# Predictions of a model fitted to DFT for real and hypothetical materials (not calculations)

Li₃TaPd₃S₄ in P-43m, cubic was studied in ML-r2SCAN, where its electron effective mass equals 0.7 m_e. Nd on Sc's site in ScAlN2 in Pmc21 (in the growth that favours it most) was studied in ML-r2SCAN with HSE06 band edges (remark: further charges may be stable), where its formation energy with Fermi level in mid gap equals 0.9 eV. Within ML-PBEsol, a BeRh₂Se₄(211) slab in Fd-3m, cubic is found to have an ionization potential of 5.2 eV. RbDyO₂(10-14) with a V₂AlC(0001) overlayer, fit 2 was studied in ML-r2SCAN+rVV10 with HSE06 band edges (remark: this method failed a lab check; 4f levels left out), where its electron barrier equals 1.1 eV. a Ca₃Mn₂O₈(11-26) slab in R-3m, rhombohedral was studied in an ML model of the study of adsorption in HSE06+D4 (starting from r2SCAN's structures), where its adsorption energy of H2O by HSE06+D4 equals -1.0 eV. Within an ML model of a dielectric-dependent hybrid + SOC, CaSnO3/Sr0.5Pb0.5SnO3 on K0.5Na0.5NbO3(001) (remark: this method failed a lab check) is found to have an electron barrier from the first layer into the second of -0.2 eV. Within ML-r2SCAN, Rh₂CuIn in Fm-3m, cubic is found to have a bulk modulus of 189 GPa. Ni2GaSi in Fm-3m was studied in ML-r2SCAN, where its estimated band gap equals 0.0 eV. Within ML-r2SCAN with HSE06's shift, amorphous Hf58La30Sc12 oxynitride with 50% N (remark: a learned potential made the glass; this method failed a lab check) is found to have an estimated Tauc gap of 3.2 eV. Within ML-r2SCAN with HSE06 band edges, boron-site germanium (Ge_B) in CuBS₂ in I-42d, tetragonal (remark: further charges may be stable) is found to have a transition level above valence band (0/-1) of 2.0 eV. cadmium germanium phosphide (CdGeP₂) in I-42d, tetragonal was studied in ML-r2SCAN, quasi-harmonic to first order, where its mean linear thermal expansion at 300 K by r2SCAN equals 6 10⁻⁶/K. Within an ML model of a dielectric-dependent hybrid + SOC, the interface of β-Ga₂O₃ with β-Al₀.₇₅In₀.₅Ga₀.₇₅O₃ grown on β-Al₀.₅In₀.₅GaO₃(−201) (remark: this method failed a lab check) is found to have a hole barrier from the first layer into the second of -0.2 eV. W₁₄H₁₈N₃ in P1, triclinic was studied in ML-HSE06, where its estimated band gap equals 0.2 eV. Ba0.5Sr0.5HfO3/SrHf0.25Ti0.75O3 on NdGaO3(001) was studied in an ML model of a dielectric-dependent hybrid + SOC (remark: this method failed a lab check), where its electron barrier from the first layer into the second equals -1.8 eV. Within ML-r2SCAN, amorphous Al₂O₃ with an InW overlayer (remark: a learned potential made the glass; this method failed a lab check) is found to have an effective work function of 4.1 eV. Within ML-r2SCAN, the (01-18) surface of NaSiB3 in R-3m is found to have an adsorption energy of H by r2SCAN of -0.9 eV. Ca₃Mg₃Au₂Pd in P-62m, hexagonal was studied in ML-r2SCAN, where its plasma frequency equals 4.3 eV. the interface of InAsSb (Sb content 12.5%) with In₀.₇₅Al₀.₂₅As₀.₅₆₂₅Sb₀.₄₃₇₅ grown on InSb(001) was studied in ML-HSE06 + SOC (remark: this method failed a lab check), where its electron barrier from the first layer into the second equals 0.5 eV. Within ML-r2SCAN, a neutral vacancy on the niobium sublattice (V_Nb) in KUNbO₆ in Pnma, orthorhombic (μ_Nb at the Nb-rich limit) is found to have a formation energy of 14.3 eV. Within ML-GW (G0W0@HSE06), CdGa2SiAs4 in I-4 is found to have an estimated band gap of 1.5 eV. TlSiS in P-4, tetragonal was studied in ML-LDA, where its formation energy equals -0.3 eV/atom. Within ML-r2SCAN, TeNbTaAs2 in P21/c is found to have a plasma frequency of 2.4 eV. the Sn-terminated SrSnO₃(010)/Ag(111) interface was studied in ML-r2SCAN+rVV10 (remark: this method failed a lab check), where its work of separation equals 1.2 J/m². Within ML-r2SCAN+rVV10, SnGe2S3 in Pmn21 is found to have a hole mass of 0.5 m_e. Hg2AgAlSe4 in I-42m was studied in ML-r2SCANh, where its estimated band gap equals 1.0 eV. amorphous Ge4Se65Te31 was studied in ML-r2SCAN with HSE06's shift (remark: a learned potential made the glass; this method failed a lab check), where its estimated Tauc gap equals 0.9 eV. Within ML-r2SCAN, the (210) surface of MgZn4S5 in I-4 is found to have an ionization potential of 6.4 eV. LaAuZn₂ in Cmcm, orthorhombic was studied in ML-r2SCAN, where its shear modulus equals 24 GPa. Within ML-r2SCAN, Ba4Lu6O13 in Iba2 is found to have a shear modulus of 55 GPa. a TiRhAu₂(111) slab in P4/nmm, tetragonal was studied in ML-r2SCAN, where its work function equals 4.6 eV. Within ML-r2SCAN, Y₅Pd₂Cd in I4/mcm, tetragonal is found to have an estimated band gap of 0.0 eV. bilayer AuSe was studied in ML-r2SCAN+rVV10 (remark: this method failed a lab check), where its work of separation equals 0.40 J/m².